Properties predicted by machine learning for materials that may not exist

amorphous As50Ta27La23 oxide by an ML model of a learned potential → mass density ρ_m 5.3 g/cm^3
Ba2MgBiSb (space group Cmc21, orthorhombic), selenium substituting for antimony by ML-r2SCAN+rVV10 with HSE06 band edges (remark: further charges may be stable) → acceptor level (0/-) above E_v 1.3 eV
Ce(111) on HfO2(111) (baddeleyite structure) by ML-r2SCAN+rVV10 (remark: this method failed a lab check) → W_sep 1.7 J/m²
amorphous SiAlBaYOx (Si:Al:Ba:Y = 43:31:19:7) by ML-r2SCAN+rVV10 (remark: a learned potential made the glass) → energy of formation ΔE_f -3.2 eV/atom
orthorhombic TlBr(111), from the bulk band edges by ML-r2SCAN+rVV10 → IP 5.8 eV
amorphous AlBaGeBOx (Al:Ba:Ge:B = 50:18:17:15) by ML-r2SCAN+rVV10 (remark: a learned potential made the glass) → material density 3.6 g/cm^3
ordered Mg0.25Zn0.75O (space group Pmn21, orthorhombic) by ML-HSE → estimated E_gap 3.2 eV
CaIr2As2(001) (space group I4/mmm, tetragonal) by ML-r²SCAN → work function φ 2.4 eV
Sr2Pu7C7O2 (space group I4/mmm, tetragonal) by ML-r²SCAN → shear elastic modulus 59 GPa
Ge/InxGa1−xP (x = 0.6875) heterostructure on InAs(001) by ML-HSE06+SOC (remark: this method failed a lab check) → valence band discontinuity ΔE_v (positive if higher in Ge) 0.9 eV
amorphous Cu49Nb27Zn24 oxide by ML-r2SCAN+rVV10 (remark: a learned potential made the glass) → energy of formation ΔE_f -1.9 eV/atom
NbN on Si(110), with segregated S by ML-r2SCAN with HSE06 band edges (remark: this method failed a lab check) → Schottky barrier height for electrons 0.4 eV
MgGa2GeN4 (space group I-42m), O on N's site by ML-r2SCAN with HSE06 band edges (remark: further charges may be stable) → donor level (+/0) above E_v 3.4 eV
ZnTaO4 (space group P-1, triclinic) by ML-r2SCAN+U+rVV10 → B_0 143 GPa
amorphous Al-Si-Sc-O-N (cation ratio Al:Si:Sc = 36:35:29, N/(N+O) = 0.1) by ML-r²SCAN (remark: a learned potential made the glass) → per-atom formation energy -3.0 eV/atom
NaSc2TiO2N2 (space group Pmmm, orthorhombic) by ML-r²SCAN → B_0 186 GPa
TiN(001)/YVO4(100) (zircon type) interface by ML-r2SCAN+rVV10 with HSE06 band edges → Schottky barrier height for electrons 0.2 eV
Ge (space group Fd-3m, cubic), silicon on a lattice site by ML-HSE (remark: further charges may be stable) → acceptor level (0/-) above E_v 1.2 eV
Hf6AlGe2P9 (space group P321, trigonal) by ML-r²SCAN → shear elastic modulus 74 GPa
amorphous Si-Y-Al-O-N (cation ratio Si:Y:Al = 57:32:11, N/(N+O) = 0.37) by ML-r2SCAN+rVV10 (remark: a learned potential made the glass) → material density 3.7 g/cm^3
HgZn2Se2I2(110) (space group Fmm2, orthorhombic), from the bulk band edges by ML-r2SCAN+rVV10 → IP 6.1 eV
film of hexagonal MoP(0001) on body-centered cubic K(110) by ML-r2SCAN+rVV10 (remark: this method failed a lab check) → W_sep 1.3 J/m²
Na9Ag9Sb4N2 (space group P21, monoclinic) by ML-r2SCAN and r2SCAN+rVV10 → static dielectric constant ε_0 17
Ti(0001)/single-layer ZrS3 by ML-r2SCAN+rVV10 → ideal work of separation (unrelaxed) 6.5 J/m²